Surrogate-model predictions for materials that may not exist

Q: What does ML-r2SCAN with HSE06's shift give for amorphous Si51Hf20Co17Na12 oxide (remark: a learned potential made the glass; this method failed a lab check)?
A: The estimated Tauc gap is 4.9 eV.

Q: What does ML-r2SCAN+rVV10 give for C4H6CuO5 [Pmn21]?
A: The hole mass is 8 m_e.

Task: estimate the ML-r2SCAN+rVV10 result for Pt(001) on Y2O3(110) (bixbyite structure) (remark: this method failed a lab check).
Answer: work of separation 1.8 J/m²

Task: estimate the ML model of a dielectric-dependent hybrid+SOC result for lanthanum scandate/Sr0.5Pb0.5Sn0.5Ti0.5O3, strained to LaAl0.25Sc0.75O3 (001) (remark: this method failed a lab check).
Answer: hole barrier from the first layer into the second -0.7 eV